Estimates from a network trained on simulations

Calculations on HfCo on Si(001) with ML-r2SCAN with HSE06 band edges (remark: this method failed a lab check) yield an electron barrier of 0.3 eV.

Calculations on I-4 ZnAl2Te4(100) on Fm-3m K2Pt(111) with ML-r2SCAN+rVV10 with HSE06 band edges yield a valence offset (film less substrate) of -1.6 eV.

Calculations on Si<sub>Ga</sub> in RuGa<sub>2</sub> (Fddd) with ML-HSE06 (remark: further charges may be stable) yield a transition level above valence band (+1/0) of 0.6 eV.

Calculations on a SiS<sub>2</sub>(101) slab (P4<sub>1</sub>2<sub>1</sub>2) with ML-r2SCAN yield an ionization energy of 6.3 eV.